Machine-learning estimates for possibly hypothetical materials

hafnium lead boron oxynitride glass (Hf$_{0.84}$Pb$_{0.11}$B$_{0.05}$O$_{1.624}$N$_{0.161}$) by ML-r²SCAN+rVV10 (remark: a learned potential made the glass) => elastic modulus 128 GPa
Hf$_{0.29}$In$_{0.29}$Sn$_{0.25}$Si$_{0.17}$O$_{1.86}$ glass by ML-r²SCAN+rVV10 (remark: a learned potential made the glass) => elastic modulus 114 GPa
amorphous La57Zr25Hf18 oxynitride with 39% N by ML-r²SCAN+rVV10 (remark: a learned potential made the glass) => elastic modulus 93 GPa
La$_{0.49}$Ta$_{0.26}$Pb$_{0.25}$O$_{1.64}$ glass by ML-r²SCAN+rVV10 (remark: a learned potential made the glass) => elastic modulus 64 GPa
amorphous Sn62S21Zn9As8 oxide by ML-r²SCAN+rVV10 (remark: a learned potential made the glass) => elastic modulus 88 GPa
Ba$_{0.64}$B$_{0.36}$O$_{1.18}$ glass by ML-r²SCAN+rVV10 (remark: a learned potential made the glass) => elastic modulus 40.5 GPa
S$_{0.56}$Si$_{0.25}$Ge$_{0.19}$ glass by ML-r²SCAN+rVV10 (remark: a learned potential made the glass) => elastic modulus 19.7 GPa
Sn$_{0.55}$Ga$_{0.31}$Mg$_{0.14}$O$_{1.7}$ glass by ML-r²SCAN+rVV10 (remark: a learned potential made the glass) => elastic modulus 130 GPa
glassy Cu$_{0.46}$Ta$_{0.28}$Al$_{0.19}$Zr$_{0.07}$ by ML-r2SCAN (remark: a learned potential made the glass; the modulus is about 15% above a fully relaxed glass's) => elastic modulus 122 GPa
amorphous Ge33Se60Ta7 by ML-r²SCAN+rVV10 (remark: a learned potential made the glass) => elastic modulus 21.5 GPa
amorphous Nb94Zr6 oxide by ML-r²SCAN+rVV10 (remark: a learned potential made the glass) => elastic modulus 67 GPa
Ta$_{0.53}$Zr$_{0.31}$Nb$_{0.16}$O$_{2.34}$ glass by ML-r²SCAN+rVV10 (remark: a learned potential made the glass) => elastic modulus 98 GPa
glassy Co$_{0.67}$Zr$_{0.26}$Pt$_{0.07}$ by ML-r2SCAN (remark: a learned potential made the glass; the modulus is about 15% above a fully relaxed glass's) => elastic modulus 126 GPa
amorphous Ti61Ga37Ge2 oxide by ML-r²SCAN+rVV10 (remark: a learned potential made the glass) => elastic modulus 116 GPa
amorphous Ga39Sb27S34 by ML-r²SCAN+rVV10 (remark: a learned potential made the glass) => elastic modulus 50.5 GPa
glassy Zr$_{0.68}$Co$_{0.19}$Ti$_{0.13}$ by ML-r2SCAN (remark: a learned potential made the glass; the modulus is about 15% above a fully relaxed glass's) => elastic modulus 71 GPa
amorphous Si51H31C18 at 2.187 g/cm³ by ML-r²SCAN+rVV10 (remark: a learned potential made the glass) => elastic modulus 102 GPa
In$_{0.41}$Sn$_{0.24}$Ge$_{0.19}$Zn$_{0.16}$O$_{1.64}$ glass by ML-r²SCAN+rVV10 (remark: a learned potential made the glass) => elastic modulus 104 GPa
amorphous La47Si27In26 oxide by ML-r²SCAN+rVV10 (remark: a learned potential made the glass) => elastic modulus 81 GPa
Sn$_{0.9}$Sc$_{0.1}$O$_x$ glass by ML-r²SCAN+rVV10 (remark: a learned potential made the glass) => elastic modulus 130 GPa
amorphous Si62Al38 oxynitride with 9% N by ML-r²SCAN+rVV10 (remark: a learned potential made the glass) => elastic modulus 99 GPa
amorphous Si71H22Al7 at 2.458 g/cm³ by ML-r²SCAN+rVV10 (remark: a learned potential made the glass) => elastic modulus 115 GPa
glassy Co$_{0.88}$Na$_{0.12}$ by ML-r2SCAN (remark: a learned potential made the glass; the modulus is about 15% above a fully relaxed glass's) => elastic modulus 102 GPa
amorphous Al53Mo33Ge14 oxide by ML-r²SCAN+rVV10 (remark: a learned potential made the glass) => elastic modulus 83 GPa
Si$_{0.69}$C$_{0.21}$O$_{0.1}$ glass (density 2.821 g/cm³) by ML-r²SCAN+rVV10 (remark: a learned potential made the glass) => elastic modulus 185 GPa
amorphous Ta69P31 by ML-r2SCAN (remark: a learned potential made the glass; the modulus is about 15% above a fully relaxed glass's) => elastic modulus 200 GPa
silicon yttrium aluminum oxynitride glass (Si$_{0.58}$Y$_{0.34}$Al$_{0.08}$O$_{1.415}$N$_{0.25}$) by ML-r²SCAN+rVV10 (remark: a learned potential made the glass) => elastic modulus 104 GPa
amorphous Co74Nb18B8 by ML-r2SCAN (remark: a learned potential made the glass; the modulus is about 15% above a fully relaxed glass's) => elastic modulus 161 GPa
Ta$_{0.56}$Si$_{0.29}$Bi$_{0.15}$O$_{2.21}$ glass by ML-r²SCAN+rVV10 (remark: a learned potential made the glass) => elastic modulus 74 GPa
amorphous C50Al50 oxynitride with 8% N by ML-r²SCAN+rVV10 (remark: a learned potential made the glass) => elastic modulus 90 GPa
amorphous Sb57Ge21Si12Zn10 oxide by ML-r²SCAN+rVV10 (remark: a learned potential made the glass) => elastic modulus 70 GPa
B$_{0.43}$Zr$_{0.39}$N$_{0.18}$ glass (density 1.985 g/cm³) by ML-r²SCAN+rVV10 (remark: a learned potential made the glass) => elastic modulus 187 GPa